Estimates for ideal, clean interfaces

## tetragonal FePt(100)/orthorhombic Sc2S3(001) stack
estimated r2SCAN+rVV10 results
remark: this method failed a lab check: work of separation
work per unit area to separate the interface into two free surfaces: 1.7 J m-2

## B2 PrMg(111)/tetragonal Mo5Si3(101) stack
estimated r2SCAN+rVV10 results
work per unit area to separate the interface into two free surfaces: 3 J m-2

## interface between CuPd(110) and Ni2Si(100) (Co2Si structure)
estimated r2SCAN+rVV10 results
remark: this method has passed no lab check, and failed one on pairs that react
reversible work per unit area to separate the interface into two free surfaces: 3.6 J m-2

## fcc Pt(110)/hexagonal CdS(11-20) stack
estimated r2SCAN+rVV10 results
remark: this method failed a lab check: work of separation
work per unit area to separate the interface into two free surfaces: 1.9 J m-2

## monoclinic Ba3P14(010)/trigonal La2O2Se(01-11) stack
estimated r2SCAN+rVV10 results
work per unit area to separate the interface into two free surfaces: 0.5 J m-2

## orthorhombic W2C(101)/TiO2(100) [P42/mnm] stack
estimated r2SCAN+rVV10 results
remark: this method failed a lab check: work of separation
work per unit area to separate the interface into two free surfaces: 2 J m-2

## tetragonal V8N(100)/tetragonal PbTiO3(210) stack
estimated r2SCAN+rVV10 results
remark: this method failed a lab check: work of separation
work per unit area to separate the interface into two free surfaces: 3.1 J m-2

## P6/mmm MgB2(0001) on Fddd TiGe2(111)
estimated r2SCAN+rVV10 results
work per unit area to separate the interface into two free surfaces: 3 J m-2

## Pm-3m SrTl(110) on Pm-3m SrMg(100)
estimated r2SCAN+rVV10 results
work per unit area to separate the interface into two free surfaces: 1.2 J m-2

## ε-Cu15Si4(110)/orthorhombic ScAlN2(110) [wurtzite (10-10)] stack
estimated r2SCAN+rVV10 results
remark: this method failed a lab check: work of separation
work per unit area to separate the interface into two free surfaces: 2.4 J m-2

## δ-NbN(100)/sodalite-type Ca4Al6O13(100) stack
estimated r2SCAN+rVV10 results
remark: this method failed a lab check: work of separation
work per unit area to separate the interface into two free surfaces: 1.8 J m-2

## Pnma CaSnO3(001) on Fm-3m Rb2Se(110)
estimated r2SCAN+rVV10 results
work per unit area to separate the interface into two free surfaces: 0.9 J m-2

## cubic antiperovskite Ca3PN(100)/SnSe(010) [Cmcm] stack
estimated r2SCAN+rVV10 results
work per unit area to separate the interface into two free surfaces: 0.9 J m-2

## tetragonal CoGa3(100)/cubic PbSe(110) stack
estimated r2SCAN+rVV10 results
remark: this method failed a lab check: work of separation
work per unit area to separate the interface into two free surfaces: 1 J m-2

## Pm-3m HoHg(100) on F-43m GaSb(110)
estimated r2SCAN+rVV10 results
remark: this method failed a lab check: work of separation
work per unit area to separate the interface into two free surfaces: 2.1 J m-2

## interface between Ir(111) and InTaO4(−111) (wolframite structure)
estimated r2SCAN+rVV10 results
remark: this method failed a lab check: a work of adhesion's change between two substrates
reversible work per unit area to separate the interface into two free surfaces: 1.3 J m-2